Estimates from a network trained on simulations for materials that may not exist.

With ML-r²SCAN, we obtain for calcium hafnium arsenide (CaHfAs2) in R-3m, #166 an elastic stiffness C33 of 133 GPa.

With ML-r²SCAN, we obtain for KMg3TiAsO8 in P2 an intensity of the strongest infrared line of 1539 km/mol.

With ML-r²SCAN, we obtain for zirconium nickel arsenide (Zr3Ni3As2) in P21, #4 an elastic stiffness C33 of 251 GPa.

Calculations on the Al-In-Ga-Au compound Al2InGa2Au9 in I-4, #82 with ML-r²SCAN yield an unscreened Drude plasma energy of 5.46 eV.

With ML-r²SCAN+rVV10 with HSE06 band edges, we obtain for Sn on Bi's site in Ca4Bi2O in I4/mmm (in the growth that favours it most) (remark: further charges may be stable) an E_form at the VBM (q = +1) of 1.11 eV.

With ML-r²SCAN+rVV10 shifted to the HSE06 gap, we obtain for thallium barium sulfide (Tl2BaS2) in P-1, #2 a direct absorption coefficient at 589 nm of 0.1 per μm.

With ML-HSE, we obtain for W3Mg3Sr3Ba5S2O26 in C2, #5 an electronic part of the polarisability (α_el) of 51.5 Å³ per formula unit.

With ML-r²SCAN+U and HSE06, we obtain for calcium cobalt niobium oxide (Ca3CoNb2O9) in P21/c, #14 a summed IR intensity ΣI_IR of 18683 km/mol.

Calculations on Pb(001) on KTaO3(110) (cubic perovskite structure) with ML-r²SCAN+rVV10 yield an interlayer distance at the interface of 2.41 Å.

With ML-r²SCAN+rVV10, we obtain for LiBi2GeTe4 in P2/m an unscreened plasma energy (minimum over polarisation directions) of 4.27 eV.

With ML-r²SCAN, we obtain for AgCu9Ga5LiCs6S16 in Cm, #8 a strongest infrared line wavenumber of 300 cm^-1.

Calculations on samarium silver silicide (SmAg2Si2) in I4/mmm, #139 with ML-r²SCAN yield a universal anisotropy index A^U of 0.152.

Calculations on the Ti-Ni-Zn compound TiNiZn2 in P21/m, #11 with ML-r²SCAN yield an intensity reflection coefficient at 550 nm of 52.2 %.

Calculations on Na3RhO3 in R3c with ML-r²SCAN yield a predicted minimum vertical gap between the valence and conduction bands of 1.42 eV.

With ML-r²SCAN, we obtain for beryllium chromium oxide (Be23CrO24) in P3m1, #156 a highest Γ-point LO phonon wavenumber of 1147 cm^-1.

With ML-r²SCAN+rVV10 shifted to the HSE06 gap, we obtain for Mg3BeTe4 in P-43m an ideal solar cell efficiency η (thickness L = 0.5 μm, direct absorption) of 1.9 %.

With ML-r²SCAN, we obtain for Hg5P4 in I-42m a modulus of elasticity of 45.7 GPa.

Calculations on V7Mn2Mg9Li24O30 in P43212, #96 with ML-r²SCAN+U yield a vibrational free energy F_vib at T = 298 K of 55 meV atom⁻¹.

With ML-r²SCAN+rVV10 and r²SCAN, we obtain for potassium thallium sulfide (K3TlS3) in C2/m, #12 an intensity of the strongest infrared line of 272 km/mol.

With ML-r²SCAN and PBEsol+U, we obtain for FeTl2S4 in P-42m a k²_max (thickness-shear mode) of 3.8 %.

Calculations on Ca2Pd3Ga4Ge in P-4m2 with ML-r²SCAN yield a largest principal plasma frequency of 5.73 eV.

Calculations on barium scandium fluoride (BaSc2F8) in C2/m, #12 with ML-r²SCAN yield a highest Γ-point LO phonon wavenumber of 558 cm^-1.

Calculations on AlGa16Ni19Pd7 in P1 with ML-r²SCAN yield a CIELAB lightness L* of 77.4.

Calculations on the La-Ru-Cu compound La2Ru3Cu in R-3m, #166 with ML-r²SCAN yield a localised surface plasmon Q factor (−ε_1/ε_2) for 633 nm light of 0.25.